# Neural-network predictions for known or invented materials (not calculations)

amorphous Al61Si39 oxynitride with 24% N by ML-r2SCAN with HSE06's shift (remark: a learned potential made the glass; this method failed a lab check) => estimated Tauc gap energy E<sub>T</sub> 5.37 eV
amorphous silicon hafnium boron titanium oxide (Hf/(Si+Hf+B+Ti) = 0.15, B/(Si+Hf+B+Ti) = 0.13, Ti/(Si+Hf+B+Ti) = 0.12) by ML-r2SCAN with HSE06's shift (remark: a learned potential made the glass; this method failed a lab check) => estimated Tauc gap energy E<sub>T</sub> 4.77 eV
amorphous Ga21Ti19Se60 by ML-r2SCAN with HSE06's shift (remark: a learned potential made the glass; this method failed a lab check) => estimated Tauc gap energy E<sub>T</sub> 1.66 eV
amorphous SiAlBaON (18.5 at.% Si, 16.4 at.% Al, 8.2 at.% Ba, 31.3 at.% O and 25.6 at.% N) by ML-r2SCAN with HSE06's shift (remark: a learned potential made the glass; this method failed a lab check) => estimated Tauc gap energy E<sub>T</sub> 4.52 eV
amorphous Hf-Te-Si-Zr-O (cation ratio Hf:Te:Si:Zr = 42:26:26:6) by ML-r2SCAN with HSE06's shift (remark: a learned potential made the glass; this method failed a lab check) => estimated Tauc gap energy E<sub>T</sub> 4.31 eV
amorphous Ge21As31Te32S16 by ML-r2SCAN with HSE06's shift (remark: a learned potential made the glass; this method failed a lab check) => estimated Tauc gap energy E<sub>T</sub> 0.79 eV
amorphous tungsten strontium tantalum oxide (Sr/(W+Sr+Ta) = 0.3, Ta/(W+Sr+Ta) = 0.1) by ML-r2SCAN with HSE06's shift (remark: a learned potential made the glass; this method failed a lab check) => estimated Tauc gap energy E<sub>T</sub> 4.50 eV
amorphous indium tungsten silicon oxide (W/(In+W+Si) = 0.24, Si/(In+W+Si) = 0.22) by ML-r2SCAN with HSE06's shift (remark: a learned potential made the glass; this method failed a lab check) => estimated Tauc gap energy E<sub>T</sub> 3.96 eV